Estimates from a network trained on simulations for possibly hypothetical materials (not first-principles results)

Calculations on a substitutional C impurity at the P site in LaP3Si (space group P2_1/c) with ML-r²SCAN with HSE06 band edges (remark: further charges may be stable) yield a (0/1−) level relative to the valence band maximum of 0.40 eV. With ML-HSE06, we obtain for a substitutional Ir impurity at the Mg site in Al14Mg3O24 (space group Cm) (remark: further charges may be stable) a (0/1−) level relative to the valence band maximum of 5.18 eV. Calculations on a substitutional Mg impurity at the In site in AgInTe3Zn (space group Cm) with ML-r²SCAN+rVV10 with HSE06 band edges (remark: further charges may be stable) yield a (0/1−) level relative to the valence band maximum of 0.03 eV. With ML-r²SCAN with HSE06 band edges, we obtain for a substitutional Si impurity at the vanadium site in Ba2BiO6V (space group Cmc2_1) (remark: further charges may be stable) a (0/1−) level relative to the valence band maximum of 1.00 eV. Calculations on a substitutional Al impurity at the Ge site in orthopyroxene magnesium metagermanate with ML-HSE06 (remark: further charges may be stable) yield a (0/1−) level relative to the valence band maximum of 1.27 eV. With ML-HSE06, we obtain for a S-on-Li antisite in B2Li2S5 (space group Cmcm) (remark: further charges may be stable) a (0/1−) level relative to the valence band maximum of 1.49 eV. Calculations on a substitutional Br impurity at the O site in γ-dimagnesium silicate with ML-r²SCAN with HSE06 band edges (remark: further charges may be stable) yield a (0/1−) level relative to the valence band maximum of 6.05 eV. With ML-DD-RSH-CAM, we obtain for a substitutional Sn impurity at the As site in As2Be (space group C2/c) (remark: further charges may be stable) a (0/1−) level relative to the valence band maximum of 0.14 eV. Calculations on a substitutional O impurity at the P site in In3P4Y (space group P-43m) with ML-r²SCAN with HSE06 band edges (remark: further charges may be stable) yield a (0/1−) level relative to the valence band maximum of 1.46 eV. Calculations on a H interstitial in Au3Bi4Y3 (space group I-43d) with ML-r²SCAN+rVV10 with HSE06 band edges (remark: further charges may be stable) yield a (0/1−) level relative to the valence band maximum of 0.64 eV. With ML-HSE06, we obtain for a substitutional Cl impurity at the O site in Ba2Bi2O5 (space group P2_1/c) (remark: further charges may be stable) a (0/1−) level relative to the valence band maximum of 2.67 eV. Calculations on a Si-on-N antisite in N10Si7Sr (space group Pc) with ML-r²SCAN with HSE06 band edges (remark: further charges may be stable) yield a (0/1−) level relative to the valence band maximum of 2.97 eV. Calculations on Pm on Dy's site in Dy2O3 (space group Ia-3) with ML-r²SCAN with HSE06 band edges (remark: further charges may be stable; 4f levels left out) yield a (0/1−) level relative to the valence band maximum of 5.36 eV. With ML-r²SCAN with HSE06 band edges, we obtain for Zn on Cu's site in SrCuSF (space group P4/nmm) (remark: further charges may be stable) a (0/1−) level relative to the valence band maximum of 2.46 eV. With ML-HSE06, we obtain for a substitutional Al impurity at the Ge site in CdCu2GeSSe3 (space group Cm) (remark: further charges may be stable) a (0/1−) level relative to the valence band maximum of 0.05 eV. Calculations on a substitutional N impurity at the O site in Mo3O8Sn2 (space group P6_3mc) with ML-r²SCAN with HSE06 band edges (remark: further charges may be stable) yield a (0/1−) level relative to the valence band maximum of 0.62 eV.